Rough figures, taken from calculations and perturbed at random

zinc-blende Si<sub>0.5</sub>Ge<sub>0.5</sub>, Sn–vacancy defect pair (SnGe–VSi), chemically ordered alloy
functional: approximate DFT-HSE06
(-1/0) acceptor level below the conduction band: 1.1 eV

wurtzite AlN (space group No. 186), Cd on the Al site (CdAl)
functional: approximate DFT-HSE06
(-1/0) acceptor level below the conduction band: 4.67 eV

bixbyite In<sub>2</sub>O<sub>3</sub> (space group No. 206), Al–N defect pair (AlIn–NO)
functional: approximate DFT-HSE06
remark: the host may rearrange around Al_In–N_O(+3)
(+2/+3) triple donor level below the conduction band: 1.3 eV

β-Ga<sub>2</sub>O<sub>3</sub> (space group No. 12), C–N defect pair (CO–NO)
functional: approximate DFT-HSE06
remark: C_O–N_O(+4) may not be converged; the host may rearrange around C_O–N_O(+4)
(+3/+4) transition level below the conduction band: 3.96 eV

ferroelectric orthorhombic HfO<sub>2</sub>, Al–Ta defect pair (AlHf–TaHf)
functional: approximate DFT-HSE06
remark: some electrons of Al_Hf–Ta_Hf(-4) may be the host's own; Al_Hf–Ta_Hf(-4) may not be converged; some electrons of Al_Hf–Ta_Hf(-5) may be the host's own; Al_Hf–Ta_Hf(-5) may not be converged
(-5/-4) transition level below the conduction band: 0.9 eV

molybdenite (MoS<sub>2</sub>) (space group No. 194), C–vacancy defect pair (CS–VS)
functional: approximate DFT-HSE06
(-1/0) acceptor level below the conduction band: 0.7 eV

ordered Hf<sub>0.5</sub>Zr<sub>0.5</sub>O<sub>2</sub> (space group No. 7), Mg–Sr defect pair (MgHf–SrHf), chemically ordered alloy
functional: approximate DFT-HSE06
remark: the host may rearrange around Mg_Hf–Sr_Hf(+1)
(0/+1) donor level below the conduction band: 4.69 eV

4H-SiC (space group P63mc), P on Si's site next to P on Si's site
functional: approximate DFT-HSE06
(+1/+2) double donor level below the conduction band: 0.04 eV

wurtzite GaN (space group No. 186), Al–C defect pair (AlGa–CN)
functional: approximate DFT-HSE06
(-1/0) acceptor level below the conduction band: 2.85 eV

α-Al2O3 (space group R-3c), La on Al's site next to Zr on Al's site
functional: approximate DFT-HSE06
remark: some electrons of La_Al–Zr_Al(-2) may be the host's own
(-2/-1) double acceptor level below the conduction band: 0.21 eV

C (space group Fd-3m), Al on C's site next to interstitial C
functional: approximate DFT-HSE06
(-1/0) acceptor level below the conduction band: 2.64 eV

monoclinic ZrO<sub>2</sub>, Nb on the Zr site (NbZr)
functional: approximate DFT-HSE06
(-1/0) acceptor level below the conduction band: 1.24 eV

rutile TiO2 (space group P42/mnm), F on O's site next to Nb on Ti's site
functional: approximate DFT-HSE06
remark: sensitive to the host's soft mode
(+1/+2) double donor level below the conduction band: -0.23 eV

rhombohedral perovskite LaAlO<sub>3</sub>, Hf–vacancy defect pair (HfAl–VLa)
functional: approximate DFT-HSE06
remark: the host may rearrange around Hf_Al–v_La(0)
(-1/0) acceptor level below the conduction band: 4.98 eV